Machine-learning estimates, not calculations

Task: estimate the surrogate HSE06 result for Li substituting for W and the Sc-on-W substitution side by side in 2H-WSe2 in P63/mmc.
Answer: binding energy associated with Li_W(-1) + Sc_W(-1) → Li_W–Sc_W(-2) 0.69 eV

Q: What does ML-estimated r2SCAN give for interstitial Ni atoms in the +4 charge state in TiO2 (rutile)?
A: The migration energy is 1.85 eV.

Task: estimate the ML-r2SCAN result for Ta_Be bound to a nearest-neighbour Be vacancy, q = -2 in BeO in P63mc (wurtzite).
Answer: migration barrier 2.36 eV

Q: What does ML-HSE06 give for a complex of a Ba_Zr substitution and tungsten in place of one hafnium atom in Hf0.5Zr0.5O2 in hafnia's polar orthorhombic form, with Hf and Zr in alternate (001) planes?
A: The binding energy (positive if they attract) (Fermi level at the conduction band's bottom) is -0.69 eV.

Q: What does surrogate HSE06 give for interstitial Li next to interstitial Mn in β-Ga2O3 (remark: shallow levels aren't counted)?
A: The E(+3/+2) − E_VBM is 2.23 eV.

Task: estimate the estimated HSE06 result for the first-neighbour pair formed by Ga on the W sublattice and the S monovacancy in bulk 2H-WS2.
Answer: binding energy with the Fermi level at the conduction band's bottom 0.04 eV

Task: estimate the ML-HSE06 result for a nearest-neighbor pair of a N interstitial and C on the Sr site in tetragonal SrTiO3 in I4/mcm (remark: shallow levels aren't counted).
Answer: ε(+6/+5) − E_V 0.33 eV

Task: estimate the ML-estimated r2SCAN result for hafnium hopping via vacancies in ZrO2 in P42/nmc (tetragonal, on Zr's site, paired with a vacancy of Zr, charge -4).
Answer: migration enthalpy 3.27 eV

Task: estimate the ML-HSE06 result for Sn on the Si site beside a S_N substitution in β-Si3N4 in P63/m.
Answer: binding energy when E_F lies at the conduction band's bottom -0.05 eV

Task: estimate the ML-predicted HSE06 result for Re_C with a neighbouring V_C carrying total charge +1 in 4H-SiC.
Answer: migration energy 5.4 eV

Q: What does estimated HSE06 give for Ni at a site normally held by Ga immediately neighbouring the N vacancy in hexagonal GaN?
A: The neutral binding energy is 3.39 eV.

Q: What does ML-predicted HSE06 give for B occupying one C site and a vacancy left by a missing C atom on neighbouring sites in C in Fd-3m (remark: shallow levels aren't counted)?
A: The transition level above valence band (+1/0) is 0.94 eV.